Note: every value here is a machine-learned estimate of the named method's result; none was calculated or measured. Some random noise has been added.

For W occupying one Mo site and Li substituting for Mo on neighbouring sites in monolayer MoS2, the pair binding strength (energy by which the neutral pair lies below its separate neutral constituents) at the ML-HSE06 level of theory is 0.9 eV.
The ML-r2SCAN data give the relaxed work of adhesion for Ag(111) deposited over H at 12.9 atoms per nm² on MoO2(-101) (tugarinovite structure) (remark: not checked against measurements) as 0.05 J/m².
Going by ML-HSE06, the pair stabilization energy (energy saved by combining two neutral defects into a neutral complex) for a defect pair in InGaZnO4 with Li at a site normally held by Ga next to the Si_Zn substitutional defect should be about 4.5 eV.
Here the work of separation (relaxed, with the impurity staying on whichever surface gives the lower energy) for Ni(111) on Bi2O3(-101) (bismite structure) with B at 1/4 monolayer coverage between them (remark: this method failed a lab check: a work of adhesion's change between two substrates) is given by ML-r2SCAN+rVV10 as 1.50 J/m2.
